Estimated by a model fitted to DFT

crystal  theory  remark  result
hexagonal MnSb (10-11)/tetragonal ZnSnAs2 (110) stack  surrogate r2SCAN+rVV10  this method failed a lab check: work of separation  work of separation per unit area 1.27 J/m²
Ir (001) coating on V-terminated SrVO3 (001)  surrogate r2SCAN+rVV10  this method has passed no lab check, and failed one on pairs that react  interface separation energy 2.18 J/m²
hexagonal Cd (10-10)/inverse perovskite Ti3AlN (100) stack  surrogate r2SCAN+rVV10  -  work of separation per unit area 2.13 J/m²
Fm-3m Ag(100) on F-43m BN(100)  surrogate r2SCAN+rVV10  this method failed a lab check: work of separation  work of separation per unit area 1.12 J/m²
orthorhombic Ti9Se2 (010)/fcc Cu (111) stack  surrogate r2SCAN+rVV10  -  work of separation per unit area 2.33 J/m²
hexagonal HfB2 (0001)/zircon-type TaBO4 (100) stack  surrogate r2SCAN+rVV10  this method failed a lab check: work of separation  work of separation per unit area 3.06 J/m²
pyrite-type PdAs2 (111)/α-Li2O (111) stack  surrogate r2SCAN+rVV10  this method failed a lab check: work of separation  work of separation per unit area 0.75 J/m²
cubic ScAuSn (110)/hexagonal LiO (10-12) stack  surrogate r2SCAN+rVV10  -  work of separation per unit area 4.03 J/m²
orthorhombic ScGe (010)/monoclinic CuAl (001) stack  surrogate r2SCAN+rVV10  -  work of separation per unit area 2.43 J/m²
Fm-3m CdF2(111) on I41/amd ScPO4(100)  surrogate r2SCAN+rVV10  -  work of separation per unit area 0.95 J/m²
hexagonal NbN (10-11)/hexagonal Si3N4 (10-10) stack  surrogate r2SCAN+rVV10  this method failed a lab check: work of separation  work of separation per unit area 4.26 J/m²
cubic Ca (111)/tetragonal AgAlSe2 (110) stack  surrogate r2SCAN+rVV10  this method failed a lab check: work of separation  work of separation per unit area 1.52 J/m²
NaCl-type PaN (111)/CsCl-type VTc (110) stack  surrogate r2SCAN+rVV10  -  work of separation per unit area 4.35 J/m²
cubic LaSe (100)/A15 W (100) stack  surrogate r2SCAN+rVV10  -  work of separation per unit area 2.25 J/m²
cubic YPd3 (100)/B1 LiF (100) stack  surrogate r2SCAN+rVV10  this method failed a lab check: work of separation  work of separation per unit area 0.79 J/m²
tetragonal Pd4S (110)/CsCl-type VTc (111) stack  surrogate r2SCAN+rVV10  -  work of separation per unit area 4.54 J/m²
orthorhombic Ir3Si4 (100)/413 MAX phase AlTi4N3 (0001) stack  surrogate r2SCAN+rVV10  -  work of separation per unit area 4.61 J/m²
Pm-3m Ti3AlN(111) on Pm-3m KMnF3(111)  surrogate r2SCAN+rVV10  this method failed a lab check: work of separation  work of separation per unit area 2.6 J/m²
layered hexagonal MgMoN2 (10-12)/orthorhombic KAuO2 (011) stack  surrogate r2SCAN+rVV10  -  work of separation per unit area 0.78 J/m²
kesterite-type Cu2ZnSnS4 (100)/hexagonal GaN (11-20) stack  surrogate r2SCAN+rVV10  -  work of separation per unit area 0.82 J/m²
RuAl (110) coating on Zr-terminated SrZrO3 (010)  surrogate r2SCAN+rVV10  this method failed a lab check: a work of adhesion's change between two substrates  interface separation energy 1.56 J/m²
orthorhombic GeAsSe (001)/K2NiF4-type Ba2ZrS4 (001) stack  surrogate r2SCAN+rVV10  -  work of separation per unit area 0.32 J/m²
Fm-3m Cu(111) on Pm-3m TmAu(100)  surrogate r2SCAN+rVV10  -  work of separation per unit area 2.97 J/m²
cubic Mo3Si (111)/hexagonal MoTe2 (0001) stack  surrogate r2SCAN+rVV10  this method failed a lab check: work of separation  work of separation per unit area 1.41 J/m²
Be(0001) on HfO2(−111) (baddeleyite structure)  surrogate r2SCAN+rVV10  this method failed a lab check: a work of adhesion's change between two substrates  interface separation energy 1.18 J/m²
cubic AlAs (110)/tetragonal LaOF (100) stack  surrogate r2SCAN+rVV10  -  work of separation per unit area 1.85 J/m²
cubic NaBr (110)/rhombohedral CuRhO2 (01-12) stack  surrogate r2SCAN+rVV10  -  work of separation per unit area 1.13 J/m²
cubic Fe4N (110)/orthorhombic perovskite NaMgF3 (010) stack  surrogate r2SCAN+rVV10  this method failed a lab check: work of separation  work of separation per unit area 0.89 J/m²
Sb (0001) coating on Ti-terminated Ti2AlC (0001)  surrogate r2SCAN+rVV10  this method has passed no lab check, and failed one on pairs that react  interface separation energy 2.26 J/m²
hexagonal Ta4AlC3 (0001)/tetragonal BaWO4 (001) stack  surrogate r2SCAN+rVV10  this method failed a lab check: work of separation  work of separation per unit area 1.27 J/m²
tetragonal TiAl3 (101)/α-SrBr2 (100) stack  surrogate r2SCAN+rVV10  this method failed a lab check: work of separation  work of separation per unit area 0.64 J/m²
D019 Ti3Al (0001)/cubic BaNbO3 (100) stack  surrogate r2SCAN+rVV10  -  work of separation per unit area 2.74 J/m²